Approximate values: calculated results with some random noise added.

If you need the three-dimensional migration energy for migration of the carbon interstitial in fcc Cu, approximate r2SCAN gives 0.5 eV.
The three-dimensional migration energy that approximate HSE06 assigns to migration of the chlorine interstitial in zinc-blende InP (q=+1) is about 0.96 eV.
Result for migration of the Pd_{Ni}–V_{Ni} pair in fluorite-type NiSi2 (remark: In r2SCAN the search met a form with two or more host atoms on other elements' sites, 2.0 eV under the path's top), approximate r2SCAN level, three-dimensional migration energy: about 3.3 eV.
The three-dimensional migration energy obtained with approximate r2SCAN for Sn migration by the interstitial mechanism in MgO (Fm-3m, rock-salt, charge +2) is 2.1 eV.
Result for migration of the tin interstitial in ordered zinc-blende Si0.5Ge0.5 (q=+2) (remark: In r2SCAN, at the highest saddle, a mostly empty level lies below the host's valence edge, so the defect may not quite hold this charge there; At the highest saddle the closed shell isn't the lowest electronic state), approximate HSE06 level, three-dimensional migration energy: 2.1 eV.
Going by approximate HSE06, the barrier to migration along, but not necessarily only along, [1 2 -1] for migration of the Zr_{Ga}–V_{Ga} pair in zinc-blende GaSb (q=-2) should be about 2.2 eV.
Approximate r2SCAN | migration of the zirconium interstitial in bixbyite Y2O3 (q=+2) (remark: If the spin changes on the way, to 2 unpaired electrons, the barrier in r2SCAN could be as low as 2.01 eV; If the spin changes on the way, to 2 unpaired electrons, the barrier in HSE06 could be as low as 1.94 eV) | three-dimensional migration energy | 1.91 eV
For Zr migration by the vacancy mechanism in GaN (P63mc, wurtzite, on Ga's site, paired with a vacancy of Ga, charge -2), the approximate r2SCAN three-dimensional migration energy is 3.11 eV.
